Estimates, from a fitted model

# ML-estimated bulk modulus B [GPa]; ML-estimated Debye characteristic temperature [K]
EuB2Pt3 = 183 280
Rb6OF4 = 25.7 210
TiSrF6 = 46.1 340
Ho0.02La0.98CO3F = 107 420
CuI2 (space group P-3m1, No. 164) = 17.2 130
Hg0.75Cd0.25O = 58 150
YGdO3 = 144 440
Fe0.01Ir0.99 = 355 410
BaMg2As2 (space group P-3m1) = 44.8 320
NaCdBe2F7 = 48.1 360
TbSi2Pt2 (space group P4/nmm, No. 129) = 167 250
P3Os2 = 230 470
AlScHfC = 127 440
VNbO5 = 80 440
Y3Sb7 = 59 230
Ta6K8O19 = 129 450
W3Sr2O8 = 154 410
MgSi7Rh3 = 154 480
PtTl2S15 = 16.7 180
SnNiP2 = 99 350
Nb2Tm5O12 = 146 440
Ni2GaTm = 117 290
Al12BaO19 = 189 760
Sr5Mn5Ge6O24 = 104 430